Estimates from a network trained on simulations for real and hypothetical materials (not calculations).

We ran ML-r2SCAN on HfNb15 (Cmmm) and found that its L* is 77.7.

We ran ML-r2SCAN on Pr23Tl4Fe3IrOs7 (Cmmm) and found that its L* is 77.8.

When Ir4TiZn3Zr2 (P3m1) is calculated with ML-r2SCAN, the L* is 77.3.

When AgCa2Pd (R3m) is calculated with ML-r2SCAN+rVV10, the L* is 82.6.

We ran ML-r2SCAN on Co3Te2Y (P63/mmc) and found that its L* is 71.5.

We ran ML-r2SCAN on AlOScY2 (P4/mmm) and found that its L* is 81.4.

When H4NbNi2 (R-3m) is calculated with ML-r2SCAN, the L* is 74.4.

We ran ML-r2SCAN on Ag2ErGa4Zr3 (I4/mmm) and found that its L* is 75.3.

When Pt8Sb2Se (C2/m) is calculated with ML-r2SCAN, the L* is 80.1.

When LaSi3 (Pnna) is calculated with ML-r2SCAN, the L* is 80.0.

When Al8Au3Ga9 (R-3m) is calculated with ML-r2SCAN, the L* is 91.0.

When Ga4Ni3Po (Pmmm) is calculated with ML-r2SCAN, the L* is 77.2.